Machine-learning estimates for known or invented materials (not simulated directly).

With ML-r²SCAN with HSE06 band edges, we obtain for a La(Ca) center in Ca2Ga2O5 (space group Fmmm, orthorhombic) (growth conditions most conducive to defect formation) (remark: further charges may be stable) an energy of defect formation with the Fermi level at the gap centre of -0.39 eV. With ML-r²SCAN+rVV10 with HSE06 band edges, we obtain for a Mg(Y) center in YCuTe2 (space group P3m1, trigonal) (growth conditions most conducive to defect formation) (remark: further charges may be stable) an energy of defect formation with the Fermi level at the gap centre of 0.04 eV. With an ML model of the study of a defect (r²SCAN, against HSE06's band edges), we obtain for an O(Se) center in Cu3PSe2S2 (space group Pmn2_1, orthorhombic) (remark: further charges may be stable) a formation energy of the defect with the Fermi level at mid-gap, under growth conditions that favour it of 0.82 eV. With ML-r²SCAN with HSE06 band edges, we obtain for a F(O) center in MgZn2O3 (space group Imm2, orthorhombic) (growth conditions most conducive to defect formation) (remark: further charges may be stable) an energy of defect formation with the Fermi level at the gap centre of -0.31 eV. Calculations on Si on Al's site in AgAlTe2 (space group I-42d) (in the growth that favours it most) with ML-r²SCAN+rVV10 with HSE06 band edges (remark: further charges may be stable) yield an energy of defect formation with the Fermi level at the gap centre of 0.87 eV. With ML-r²SCAN with HSE06 band edges, we obtain for a v(O) center in Gd6MoO12 (space group R-3, rhombohedral) (growth conditions most conducive to defect formation) (remark: further charges may be stable) an energy of defect formation with the Fermi level at the gap centre of -0.64 eV. With ML-r²SCAN with HSE06 band edges, we obtain for a Sm(Br) center in C19H17BrO2 (space group P2_1, monoclinic) (growth conditions most conducive to defect formation) (remark: further charges may be stable) an energy of defect formation with the Fermi level at the gap centre of 4.94 eV. With ML-r²SCAN with HSE06 band edges, we obtain for F on O's site in Ca2TiSnSi2O10 (space group P-1) (in the growth that favours it most) (remark: further charges may be stable) an energy of defect formation with the Fermi level at the gap centre of -0.12 eV.